Machine-learning estimates, not calculations

Pd7Se4(010) [P21212]/TlSe(100) [I4/mcm] interface by ML-r2SCAN+rVV10 (remark: this method failed a lab check: work of separation) -> ideal work of separation 1.06 J m-2
CrB4(101) [Pnnm]/Pd3Sn(100) [Pm-3m] interface by ML-r2SCAN+rVV10 -> ideal work of separation 3.56 J m-2
LaSe(100) [Fm-3m]/Li3TaO4(001) [C2/c] interface by ML-r2SCAN+rVV10 (remark: this method failed a lab check: work of separation) -> ideal work of separation 1.05 J m-2
TiB2(10-11) [P6/mmm]/LaYO3(100) [Pnma] interface by ML-r2SCAN+rVV10 (remark: this method failed a lab check: work of separation) -> ideal work of separation 1.81 J m-2
Ta-terminated 211 MAX-type Ta2AlC(0001)/Rh(111) interface by ML-r2SCAN+rVV10 (remark: this method has passed no lab check, and failed one on pairs that react) -> ideal work of separation 6.19 J m-2
Al-terminated γ-LiAlO2-type LiAlO2(101)/Ca(111) interface by ML-r2SCAN+rVV10 (remark: this method failed a lab check: a work of adhesion's change between two substrates) -> ideal work of separation 2.21 J m-2
NbN(100) [Fm-3m]/BaMg2P2(0001) [P-3m1] interface by ML-r2SCAN+rVV10 (remark: this method failed a lab check: work of separation) -> ideal work of separation 1.09 J m-2
MgAu(110) [Pm-3m]/Ta2Si(211) [I4/mcm] interface by ML-r2SCAN+rVV10 -> ideal work of separation 2.53 J m-2
NbAu2(10-10) [P6/mmm]/ZnV2O6(001) [C2/m] interface by ML-r2SCAN+rVV10 (remark: this method failed a lab check: work of separation) -> ideal work of separation 2.84 J m-2
Nb3S4(10-10) [P63/m]/Ir(110) [Fm-3m] interface by ML-r2SCAN+rVV10 -> ideal work of separation 2.98 J m-2
VTc(100) [Pm-3m]/SrCO3(001) [Pnma] interface by ML-r2SCAN+rVV10 (remark: this method failed a lab check: work of separation) -> ideal work of separation 1.43 J m-2
Ag3PS4(100) [Pmn21]/Ge2As2Te5(0001) [P-3m1] interface by ML-r2SCAN+rVV10 -> ideal work of separation 0.35 J m-2
La(0001) [P63/mmc]/Lu2Si2O7(110) [C2/m] interface by ML-r2SCAN+rVV10 (remark: this method failed a lab check: work of separation) -> ideal work of separation 1.2 J m-2
Nb3Pt(111) [Pm-3n]/C(0001) [P63/mmc] interface by ML-r2SCAN+rVV10 -> ideal work of separation 1.14 J m-2
YB4(001) [P4/mbm]/Hf(10-10) [P63/mmc] interface by ML-r2SCAN+rVV10 -> ideal work of separation 5.42 J m-2
Pnma PrScO3(001) on P-4m2 Ga2AsP(112) [zincblende (110)] by ML-r2SCAN+rVV10 -> ideal work of separation 1.38 J m-2
NbC(100) [Fm-3m]/CuScO2(10-10) [P63/mmc] interface by ML-r2SCAN+rVV10 (remark: this method failed a lab check: work of separation) -> ideal work of separation 1.27 J m-2
ScNi2(110) [Fd-3m]/Cu2HgSiTe4(110) [I-42m] interface by ML-r2SCAN+rVV10 (remark: this method failed a lab check: work of separation) -> ideal work of separation 2.46 J m-2
I41md NbP(101) on Fm-3m CdF2(111) by ML-r2SCAN+rVV10 (remark: this method failed a lab check: work of separation) -> ideal work of separation 1.23 J m-2
Fm-3m Li3Sb(100) on Fm-3m SrO(100) by ML-r2SCAN+rVV10 -> ideal work of separation 0.96 J m-2
Fm-3m Ni(111) on P63/mmc La(0001) by ML-r2SCAN+rVV10 -> ideal work of separation 3.5 J m-2
Mo3Si(100) [Pm-3n]/MgAg(100) [Pm-3m] interface by ML-r2SCAN+rVV10 -> ideal work of separation 2.67 J m-2
I4/m Ba2CaWO6(001) on I-4 ZnIn2Se4(100) by ML-r2SCAN+rVV10 -> ideal work of separation 0.42 J m-2
ScNi2(111) [Fd-3m]/GeTe(100) [Fm-3m] interface by ML-r2SCAN+rVV10 (remark: this method failed a lab check: work of separation) -> ideal work of separation 2.39 J m-2